Surrogate-model predictions

| compound | method | remark | separation work [J m⁻²] |
|---|---|---|---|
| P63/mmc Mg(10-10) on Pnma BiCuS2(001) | estimated r2SCAN+rVV10 | this method failed a lab check: work of separation | 1.37 |
| I4̄2d CuGaSe₂(101)/Pm3̄m RbAu(110) interface | estimated r2SCAN+rVV10 | - | 0.65 |
| P6₃/mmc Be(0001)/I4/mmm Sm₂O₂Te(102) interface | estimated r2SCAN+rVV10 | this method failed a lab check: work of separation | 1.11 |
| Fm3̄m CoSi₂(110)/I4̄ ZnGa₂Se₄(100) interface | estimated r2SCAN+rVV10 | this method failed a lab check: work of separation | 1.02 |
| Pm3̄m HoTl(111)/I4/mmm TiAl₃(001) interface | estimated r2SCAN+rVV10 | - | 2.33 |
| Pm3̄n V₃Sb(110)/Pnma LaYO₃(001) interface | estimated r2SCAN+rVV10 | this method failed a lab check: work of separation | 2.45 |
| P4/mmm MnPt(001)/I4̄2m Cu₂CdSnS₄(001) interface | estimated r2SCAN+rVV10 | this method failed a lab check: work of separation | 2.3 |
| P3̄1c Ti₆O(101̄0)/R3̄c Ni₃C(011̄2) interface | estimated r2SCAN+rVV10 | - | 5.77 |
| Pnma Pt₃Ge₂(001)/Pnma Cd₂GeAs₄(100) interface | estimated r2SCAN+rVV10 | this method failed a lab check: work of separation | 1.22 |
| Fm3̄m Co(111)/R3̄ CaSnO₃(0001) interface | estimated r2SCAN+rVV10 | this method failed a lab check: work of separation | 0.6 |
| R-3c LaCuO3(11-20) on F-43m HfPdSn(110) | estimated r2SCAN+rVV10 | this method failed a lab check: work of separation | 3.91 |
| R3m NiS(112̄0)/P6/mmm VB₂(101̄2) interface | estimated r2SCAN+rVV10 | - | 3.07 |